Estimates, from a fitted model

ML-estimated isotropic shear modulus [GPa]:
Mg2Si0.79Ge0.02Sn0.18Sb0.01 (Fm-3m, No. 225) 44.3
Zn2Sn 25.6
W2O (Pbcn, No. 60) 113
Cd2Sn 16.3
HoP2W 86
Ge0.949Al0.051O1.984H0.019 44.5
KNiBr3 8.8
Mn0.976In0.011Cu0.003Mg0.001CO3 47.1
Ba0.92Ni4Sb6.8Sn5.2 (Im-3) 45.4
Cu0.05Co0.95 78
V2CS 109
Ni0.3Cu0.7 (Fm-3m) 57
Cd2C 44.3
NiTiV 60
Yb0.1Y0.9 21.4
Sn3Fe5 43.2
Ni(FeGa)2 53
Eu2Zn2O5 54
Na2NiF4 32.0
Cr2RuCd 69